These calculated values have been blurred a little, so none is exact.

In the case of PtSeTe on Mo0.75W0.25Se2, the electron barrier from the lower sheet into the upper from approximate r2SCAN+rVV10 with HSE06 band edges is about 0.01 eV.
In the approximate r2SCAN+rVV10 with HSE06 band edges description of PtSeS on PtS2, the electron barrier from the lower sheet into the upper is about -0.46 eV.
For a bilayer with WTeS on top of Mo0.5W0.5Te2, the electron barrier from the lower sheet into the upper at the approximate r2SCAN+rVV10 with HSE06 band edges level of theory is -1.52 eV.
Method: approximate r2SCAN+rVV10 with HSE06 band edges; property: electron barrier from the lower sheet into the upper; structure: a bilayer with CH on top of WS2; value: about 3.0 eV.
If you need the electron barrier from the lower sheet into the upper for GaSe on BiITe, approximate r2SCAN+rVV10 with HSE06 band edges gives about 1.18 eV.
The electron barrier from the lower sheet into the upper that approximate r2SCAN+rVV10 with HSE06 band edges assigns to a bilayer with SnSe on top of PbI2 is about 1.5 eV.
The approximate r2SCAN+rVV10 with HSE06 band edges number for the electron barrier from the lower sheet into the upper of a bilayer with WS2 on top of WSi2N4 is about -1.09 eV.
In the case of BN on MgBr2, the electron barrier from the lower sheet into the upper from approximate r2SCAN+rVV10 with HSE06 band edges is about 1.5 eV.
Our approximate r2SCAN+rVV10 with HSE06 band edges estimate of the electron barrier from the lower sheet into the upper for a bilayer with BiITe on top of BiI3 is about -0.33 eV.
The predicted electron barrier from the lower sheet into the upper for PtSSe on MoTe2, using approximate r2SCAN+rVV10 with HSE06 band edges, is -0.18 eV.
With the approximate r2SCAN+rVV10 with HSE06 band edges functional, the electron barrier from the lower sheet into the upper for a bilayer with CdPSe3 on top of arsenene works out to about -0.2 eV.
For Bi2Te3 on ZrS2, approximate r2SCAN+rVV10 with HSE06 band edges gives the electron barrier from the lower sheet into the upper as -0.12 eV.
At the approximate r2SCAN+rVV10 with HSE06 band edges level, the electron barrier from the lower sheet into the upper for a bilayer with GaTe on top of MoSTe is -0.30 eV.
Using approximate r2SCAN+rVV10 with HSE06 band edges, we find that the electron barrier from the lower sheet into the upper for a bilayer with PtSe2 on top of WTe2 is about -0.15 eV.
[approximate r2SCAN+rVV10 with HSE06 band edges] The electron barrier from the lower sheet into the upper for a bilayer with Mo0.75W0.25S2 on top of WTe2 is about -0.99 eV.
The electron barrier from the lower sheet into the upper that approximate r2SCAN+rVV10 with HSE06 band edges assigns to BiBrTe on MoTeSe is -0.2 eV.
